Task: estimate the ML-r2SCAN and PBEsol+U result for CsIO₄ [Pnma].
Answer: electronic permittivity 2.6